Surrogate-model predictions

ML-estimated r2SCAN+rVV10 run on MnBi(10-10) (P63/mmc)/LaPd3(111) (Pm-3m) interface finished: work of separation W_sep = 1.64 J/m^2
ML-estimated r2SCAN+rVV10 run on FePt(100) (P4/mmm)/NiAs(10-10) (P63/mmc) interface finished: work of separation W_sep = 2.87 J/m^2
ML-estimated r2SCAN+rVV10 run on GeS(100) (Pnma)/CdS(11-20) (P63mc) interface finished: work of separation W_sep = 0.31 J/m^2
ML-estimated r2SCAN+rVV10 run on MoC(10-11) (P-6m2)/RbLaO2(10-14) (R-3m) interface (remark: this method failed a lab check: work of separation) finished: work of separation W_sep = 0.91 J/m^2
ML-estimated r2SCAN+rVV10 run on P6/mmm NdGa2(10-11) on P21/c Pt5Se4(001) finished: work of separation W_sep = 2.11 J/m^2
ML-estimated r2SCAN+rVV10 run on MgB2(0001) (P6/mmm)/Zr(0001) (P63/mmc) interface finished: work of separation W_sep = 7.02 J/m^2
ML-estimated r2SCAN+rVV10 run on Ni3B(010) (Pnma)/MoSe2(0001) (P63/mmc) interface (remark: this method failed a lab check: work of separation) finished: work of separation W_sep = 1.53 J/m^2
ML-estimated r2SCAN+rVV10 run on AgIn5Se8(001) (P-42m)/GeTe(100) (Fm-3m) interface finished: work of separation W_sep = 0.43 J/m^2